Surrogate-model predictions

Q: What does ML-estimated HSE06 give for a nearest-neighbor pair of S at a C site and Cl replacing a C atom in 4H-SiC in P63mc (remark: shallow levels aren't counted)?
A: The +5/+4 charge-state transition energy above the VBM is 1.02 eV.

Task: estimate the ML-estimated HSE06 result for a nearest-neighbor pair of an extra, interstitial F atom and a vacant N site in wurtzite GaN.
Answer: binding energy evaluated at the valence band's top 1.79 eV

Task: estimate the surrogate HSE06 result for the Mn_Si substitutional defect with one Ag atom in place of a host Si atom as its nearest neighbour in hafnon, HfSiO4.
Answer: charge-neutral pair binding energy 1.33 eV

Task: estimate the surrogate HSE06 result for Nb on Hf's site next to interstitial Hf in baddeleyite-type HfO2.
Answer: E_B (neutral) 1.65 eV

Q: What does ML-r2SCAN give for vacancy-assisted Ba on In sites (with V_In) in the -4 charge state in In2O3 (bixbyite)?
A: The energy barrier for diffusion (excluding formation) is 2.42 eV.

Q: What does estimated HSE06 give for a Co interstitial paired with a Li_i interstitial in diamond cubic Si?
A: The complex binding energy for total charge +2 is -0.28 eV.

Q: What does ML-estimated HSE06 give for an extra, interstitial lithium atom beside a sulfur atom occupying an oxygen site in monoclinic ZrO2?
A: The defect-pair binding energy for S_O(0) + Li_i(-1) → S_O–Li_i(-1) is 0.38 eV.

Task: estimate the estimated HSE06 result for the Te_O substitutional defect paired with substitutional N on the O site at nearest-neighbour distance in rutile TiO2 in P42/mnm.
Answer: pair binding energy at total charge +7 0.57 eV

Task: estimate the ML-HSE06 result for Mn on Al's site next to Zn on Al's site in wurtzite AlN.
Answer: binding energy with pair and constituents neutral 1.13 eV

Task: estimate the surrogate HSE06 result for a missing Al atom paired with an extra, interstitial O atom in α-Al2O3.
Answer: energy released by the reaction v_Al(-2) + O_i(0) → v_Al–O_i(-2) 1.87 eV

Q: What does surrogate HSE06 give for the Cd_Ca-In_Ca complex in CaF2 in Fm-3m?
A: The fixed-charge binding energy (q = +1) is 0.13 eV.

Q: What does ML-predicted HSE06 give for a complex of P in place of one Sb atom and S substituting for Sb in zinc-blende GaSb in F-43m?
A: The binding energy evaluated at the valence band's top is 0.02 eV.

Q: What does estimated HSE06 give for C on W's site next to Mo on W's site in 2H-WS2 in P63/mmc?
A: The complex binding energy, C_W(-2) + Mo_W(0) → C_W–Mo_W(-2) is -0.07 eV.

Task: estimate the estimated r2SCAN result for substitutional Si on the Zn sublattice diffusing with a Zn vacancy [-2] in ZnO (wurtzite).
Answer: energy barrier for diffusion (excluding formation) 1.7 eV

Q: What does surrogate r2SCAN give for P_Ni with a neighbouring V_Ni in Ni (fcc)?
A: The migration barrier is 1.21 eV.

Task: estimate the ML-estimated HSE06 result for a Ge_Sn substitution next to a Co atom at an interstitial site in rutile SnO2.
Answer: energy lowering upon pairing, Ge_Sn(0) + Co_i(+3) → Ge_Sn–Co_i(+3) 0.46 eV

Q: What does ML-estimated HSE06 give for the first-neighbour pair formed by substitutional Si on the La site and As at a site normally held by O in hexagonal La2O3?
A: The charge-conserving binding energy for As_O(+7) + Si_La(+1) → As_O–Si_La(+8) is 0.97 eV.

Task: estimate the ML-predicted HSE06 result for the 0 state of the Se_Te-V_Te pair in ZnTe in F-43m (zinc-blende).
Answer: diffusion barrier 2.07 eV

Q: What does surrogate HSE06 give for Ag on Ga's site next to interstitial N in zinc-blende GaAs in F-43m (remark: shallow levels aren't counted)?
A: The transition level above valence band (-1/-2) is 1.07 eV.

Q: What does surrogate r2SCAN give for diffusion of interstitial vanadium in bulk 2H-WSe₂ in P6₃/mmc (+1 charge state)?
A: The migration barrier is 1.27 eV.

Task: estimate the ML-estimated HSE06 result for Mn substituting for Sc paired with C occupying one Sc site at nearest-neighbour distance in bixbyite Sc2O3.
Answer: binding energy (positive if they attract) (Fermi level at mid-gap) 0.8 eV

Q: What does ML-HSE06 give for the W_Hf substitutional defect with a vacant Hf site as its nearest neighbour in HfZrO4 in Pc (an ordered alloy) (remark: shallow levels aren't counted)?
A: The depth of the -3/-4 level below the CBM is 1.29 eV.

Task: estimate the estimated HSE06 result for a complex of C on the P site and an extra, interstitial Li atom in zinc-blende InP.
Answer: stabilization energy of the pair in C_P(-1) + Li_i(+1) → C_P–Li_i(0) 0.41 eV

Task: estimate the estimated HSE06 result for a nearest-neighbor pair of a vacancy on the Be site and Lu in place of one Be atom in wurtzite BeO.
Answer: neutral binding energy 8.39 eV

Q: What does ML-estimated HSE06 give for Cd on the Si sublattice immediately neighbouring Sn at a site normally held by Si in α-quartz SiO2?
A: The binding energy (positive if they attract) (Fermi level at the valence band's top) is 0.32 eV.

Q: What does estimated HSE06 give for diffusing Fe interstitials in charge state +2 in rutile GeO2?
A: The migration energy is 0.9 eV.

Task: estimate the ML-predicted r2SCAN result for Fe(i) in the +3 charge state in β-Si3N4.
Answer: long-range migration barrier 0.39 eV

Q: What does estimated HSE06 give for Nb at a site normally held by Ga and the Ba_Ga substitutional defect on neighbouring sites in InGaZnO4 in P2/m (an ordered alloy) (remark: shallow levels aren't counted)?
A: The ε(+3/+2) above the valence band maximum is 0.18 eV.

Q: What does ML-predicted HSE06 give for Ga on Y's site next to interstitial C in bixbyite Y2O3 (remark: shallow levels aren't counted)?
A: The transition level below conduction band (+1/0) is 2.68 eV.

Task: estimate the ML-predicted r2SCAN result for migration of interstitial platinum in BAs in F-43m (zinc-blende, charge +1).
Answer: activation energy for migration 1.21 eV

Task: estimate the surrogate r2SCAN result for the -1 state of Nb substituting Ge and migrating via a Ge vacancy in Ge (diamond-cubic).
Answer: migration barrier 1.66 eV

Task: estimate the ML-predicted HSE06 result for substitutional Zn on the B site adjacent to Li at an interstitial site in h-BN in P63/mmc.
Answer: complex binding energy with E_F at the conduction band's bottom 0.83 eV